Surrogate-model predictions

We ran ML-r²SCAN+rVV10 on I4/mcm Cr5B3(112) on P63/mmc Ti2GaN(0001) and found that its work of separation is 5.4 J m-2. We ran ML-r²SCAN+rVV10 on the LaH2(110)/Ta2B(001) interface and found that its work of separation is 1.75 J m-2. When the CrB(111)/ScAlN2(110) [wurtzite (10-10)] interface is calculated with ML-r²SCAN+rVV10 (remark: this method failed a lab check: work of separation), the work of separation is 2.33 J m-2. We ran ML-r²SCAN+rVV10 on the AlAs(110)/AgGaTe2(101) interface and found that its work of separation is 0.66 J m-2. When the Zr9S2(001)/ScNbO4(010) interface is calculated with ML-r²SCAN+rVV10 (remark: this method failed a lab check: work of separation), the work of separation is 2.32 J m-2. We ran ML-r²SCAN+rVV10 on the Ti4O5(101)/LiGa(111) interface and found that its work of separation is 2.25 J m-2. When the ZnV2O6(001)/CdCl2(0001) interface is calculated with ML-r²SCAN+rVV10, the work of separation is 0.22 J m-2. We ran ML-r²SCAN+rVV10 on the PbS(110)/LaYO3(110) interface and found that its work of separation is 0.81 J m-2. When the Hf(10-10)/Nb5Se4(100) interface is calculated with ML-r²SCAN+rVV10, the work of separation is 1.84 J m-2. When the BaZnOS(010)/RuS2(100) interface is calculated with ML-r²SCAN+rVV10, the work of separation is 0.82 J m-2. We ran ML-r²SCAN+rVV10 on the MgAu(111)/SrTiO3(110) interface (remark: this method failed a lab check: work of separation) and found that its work of separation is 1.13 J m-2. When the VB2(10-12)/VH2(111) interface is calculated with ML-r²SCAN+rVV10, the work of separation is 3.24 J m-2. We ran ML-r²SCAN+rVV10 on R-3m NaN3(01-12) on R-3m CaCN2(01-12) and found that its work of separation is 0.77 J m-2. We ran ML-r²SCAN+rVV10 on Pm-3m Ni3Ge(110) on R-3c Ni3C(01-12) and found that its work of separation is 4.53 J m-2. We ran ML-r²SCAN+rVV10 on the CuAl2(110)/Sc3InN(111) interface and found that its work of separation is 2.59 J m-2. We ran ML-r²SCAN+rVV10 on the Cr(100)/MgMoN2(10-12) interface (remark: this method failed a lab check: work of separation) and found that its work of separation is 4.08 J m-2.